Properties predicted by machine learning for possibly hypothetical materials.

Ti2AlC(0001) on Sb2TeSe2(0001)
functional: ML-r2SCAN+rVV10
shortest film–substrate distance: 2.62 Å